# Learned estimates of DFT results for real and hypothetical materials

Y2NiO4 in P42/ncm was studied in ML-r2SCAN+U, where its electron effective mass equals 0.81 m₀.
Within ML-r²SCAN, a dilute Nb dopant in Al in Fm-3m is found to have an impurity solution energy relative to its pure element of -1.10 eV.
bilayer AsPSe3 was studied in ML-r2SCAN+rVV10 (remark: this method failed a lab check), where its separation energy per unit area equals 0.272 J/m².
amorphous hafnium silicate with a Pd3Ta metal gate was studied in ML-r²SCAN (remark: a learned potential made the glass), where its work of separation with slabs frozen at the interface geometry equals 0.84 J/m².
Within ML-r2SCAN with hybrid band edges, amorphous Nb2Zr2O9 deposited on gallium nitride (remark: a learned potential made the glass; this method failed a lab check) is found to have a conduction-band offset ΔE_c (insulator minus the semiconductor) of 0.92 eV.
Within ML-r²SCAN, a neutral F vacancy in SrBeAsF in P4/nmm (F-rich) is found to have a formation energy E_f of 6.57 eV.
Within ML-DD-r2SCANH, SrB2O4 in Pbcn is found to have an estimated E_gap of 9.19 eV.
Within ML-r2SCAN+rVV10, Cs2SbBr5 in Pnma (remark: without LO-TO splitting) is found to have a highest optical phonon frequency at Γ of 192 cm^-1.
melt-quenched amorphous Zr0.46Ge0.28P0.26O2.13 was studied in ML-r2SCAN+rVV10 (remark: a learned potential made the glass), where its density equals 4.11 g/cm^3.
Within ML-r2SCAN+rVV10 with HSE06 band edges, a Te monovacancy (VTe) in ordered AgLaTe0.5Se1.5 in C2 (remark: further charges may be stable) is found to have a trap level E_t − E_v (0/-) of 1.46 eV.
the interface of La0.5Bi0.5LuO3 with lead hafnate (substrate: KNbO3(001)) was studied in an ML model of a dielectric-dependent hybrid + SOC (remark: this method failed a lab check), where its ΔE_v (first layer relative to the second layer) equals 0.38 eV.
Within ML-r2SCAN+rVV10, a dilute Pt solute in C in P63/mmc is found to have an impurity solution energy relative to its pure element of 5.94 eV.
Within ML-r2SCANh, CuMoO4 in C2/c is found to have an optical dielectric constant of 4.17.
Within ML-r2SCAN+rVV10, PdI2O6 in bilayer form (remark: this method failed a lab check) is found to have a separation energy per unit area of 0.803 J/m².
NbNiCu in Immm was studied in ML-r²SCAN, where its shear modulus equals 71 GPa.
Within ML-r2SCAN+rVV10, Ag2BGaTe2Se2 in C2 (remark: without LO-TO splitting) is found to have a highest optical phonon frequency at Γ of 546 cm^-1.
amorphous hafnium oxide with a Sc3Au metal gate was studied in ML-r²SCAN (remark: a learned potential made the glass; this method failed a lab check), where its effective workfunction Φ_eff equals 3.34 eV.
Within ML-r2SCAN+rVV10 with HSE06 band edges, cubic carbon (100) on top of orthorhombic BiGaO3 (100), coincidence cell 2 is found to have a ΔE_v (film relative to the substrate) of 1.22 eV.
A neutral In vacancy in CaInGa in P63mc (In-rich) was studied in ML-r²SCAN, where its formation energy E_f equals 1.74 eV.
The (10-10) facet of MgAg2 in P6/mmm was studied in ML-r²SCAN, where its workfunction equals 4.14 eV.
Within ML-r2SCAN+rVV10, LaInS3 in P21/m is found to have a hole effective mass of 1.07 m₀.
GeMoWS7 in P-421m was studied in ML-r2SCAN+rVV10, where its estimated E_gap equals 1.15 eV.
MnMo2As3F14 in Fdd2 was studied in ML-HSE06, where its estimated E_gap equals 3.47 eV.
Within ML-r2SCAN+rVV10, C2/m CuAl(10-1) on Fm-3m ZrO2(111) (remark: this method failed a lab check) is found to have a work of separation per unit area of 1.18 J/m².